Machine-learning estimates, not calculations

Task: estimate the estimated HSE result for a pair made of S substituting for O and Li at an interstitial site in hafnium oxide [Pca21, orthorhombic] (remark: shallow levels aren't counted).
Answer: (+7/+5) charge transition level above the VBM 0.71 eV

Q: What does ML-estimated HSE give for Si on Al's site next to Zr on Al's site in θ-Al2O3 [C2/m] (remark: shallow levels aren't counted)?
A: The acceptor ionization energy (0/−1) is 6.17 eV.

Q: What does estimated HSE give for Ba on Ga's site next to Hf on Ga's site in β-Ga2O3 [C2/m] (remark: shallow levels aren't counted)?
A: The (+1/0) charge transition level above the VBM is 0.94 eV.

Q: What does ML-HSE give for In on Zr's site next to Nb on Zr's site in monoclinic ZrO2 [P21/c] (remark: shallow levels aren't counted)?
A: The acceptor ionization energy (0/−1) is 4.02 eV.

Q: What does ML-estimated HSE give for a pair made of K substituting for Al and a N-on-Al antisite in aluminum nitride (remark: shallow levels aren't counted)?
A: The (+1/0) charge transition level above the VBM is 1.25 eV.

Task: estimate the estimated HSE result for a pair made of As substituting for Si and Cu at an interstitial site in alpha-quartz silica [P3221, trigonal] (remark: shallow levels aren't counted).
Answer: (+3/+2) charge transition level above the VBM 0.39 eV

Q: What does ML-estimated HSE give for a pair made of C substituting for O and Te substituting for O in bixbyite indium oxide [Ia-3, cubic] (remark: shallow levels aren't counted)?
A: The (+2/0) charge transition level above the VBM is 2.59 eV.

Q: What does ML-HSE give for C on O's site next to N on O's site in rutile GeO2 [P42/mnm] (remark: shallow levels aren't counted)?
A: The (+1/0) charge transition level above the VBM is 2.69 eV.

Q: What does surrogate HSE give for a pair made of Bi substituting for C and Sc substituting for Si in 4H-silicon carbide (remark: shallow levels aren't counted)?
A: The (0/−2) charge transition level above the VBM is 3.04 eV.

Q: What does estimated HSE give for a pair made of Be substituting for Ga and Lu substituting for Ga in gallium nitride (remark: shallow levels aren't counted)?
A: The acceptor ionization energy (0/−1) is 0.54 eV.

Task: estimate the ML-predicted HSE result for a pair made of Al substituting for Si and Ga substituting for Zr in zircon (ZrSiO4) (remark: shallow levels aren't counted).
Answer: (−1/−2) charge transition level above the VBM 1.3 eV

Q: What does ML-predicted HSE give for a pair made of F at a substitutional site and Mn at an interstitial site in silicon (remark: shallow levels aren't counted)?
A: The (+2/+1) charge transition level above the VBM is 0.08 eV.

Task: estimate the estimated HSE result for a pair made of Ga substituting for B and a N vacancy in boron nitride [F-43m, cubic] (remark: shallow levels aren't counted).
Answer: (+1/0) charge transition level above the VBM 3.57 eV

Q: What does estimated HSE give for a pair made of Al substituting for In and Ba substituting for Ga in IGZO [P2/m, monoclinic] (ordered alloy) (remark: shallow levels aren't counted)?
A: The acceptor ionization energy (0/−1) is 1.31 eV.

Task: estimate the ML-HSE result for La on Mo's site next to a vacancy of Mo in 2H-MoS2 [P63/mmc] (remark: shallow levels aren't counted).
Answer: (−2/−3) charge transition level above the VBM 1.33 eV

Task: estimate the surrogate HSE result for Sb on C's site next to interstitial Na in C [Fd-3m] (remark: shallow levels aren't counted).
Answer: (+2/0) charge transition level above the VBM 4.32 eV